Estimates, from a fitted model

# ML-estimated Vickers hardness [GPa]; ML-estimated volume per atom [Å³]
CaPdGe is 4.50 20.0
Eu2Si2O7 (space group Fd-3m) is 15.1 10.82
HfYbYVZr (space group Im$\bar{3}$m) is 2.21 24.7
Sc2BPd2Ru4 is 7.4 14.25
AsSb$_{2}$Si$_{5}$ is 5.4 22.1
CuIr is 3.07 13.05
AlTa4S8 is 7.0 18.52
TaSb0.0093N0.9177 is 29.0 10.87
CaZnBi$_{2}$ is 1.22 27.6
Hf$_{0.48}$V$_{0.52}$B$_{2}$ is 23.1 8.77
CdTiP$_{2}$ (space group I$\bar{4}$2d) is 5.7 21.7
AlNi$_{5}$ is 3.33 11.27